Machine-learning estimates, not calculations

1. Imma BaAg2(011) with a Pmmn RuB2(001) overlayer: ML-predicted r²SCAN+rVV10 work per unit area to separate the interface into two free surfaces 2.2 J/m^2
2. I-42d ZnGeP2(100) with a F-43m ZnS(100) overlayer: ML-predicted r²SCAN+rVV10 work per unit area to separate the interface into two free surfaces 2.3 J/m^2
3. P-62m NaO(10-10) with a R-3m PdCoO2(01-12) overlayer: ML-predicted r²SCAN+rVV10 (remark: this method failed a lab check: work of separation) work per unit area to separate the interface into two free surfaces 1.6 J/m^2
4. Tl(0001) on rutile-type ZnF2(110): ML-predicted r²SCAN+rVV10 (remark: this method failed a lab check: a work of adhesion's change between two substrates) reversible work per unit area to separate the interface into two free surfaces 0.5 J/m^2
5. Pbca ZnSb(010) with a Fm-3m Al(100) overlayer: ML-predicted r²SCAN+rVV10 (remark: this method failed a lab check: work of separation) work per unit area to separate the interface into two free surfaces 1.2 J/m^2
6. Pm-3m RuAl(110) on Fd-3m MgIn2S4(100): ML-predicted r²SCAN+rVV10 (remark: this method failed a lab check: work of separation) work per unit area to separate the interface into two free surfaces 1.7 J/m^2
7. Fm-3m LaN(100) with a P6/mmm BaAg5(11-21) overlayer: ML-predicted r²SCAN+rVV10 (remark: this method failed a lab check: work of separation) work per unit area to separate the interface into two free surfaces 1.1 J/m^2
8. F-43m BP(110) with a P3221 SiO2(10-11) overlayer: ML-predicted r²SCAN+rVV10 work per unit area to separate the interface into two free surfaces 1.9 J/m^2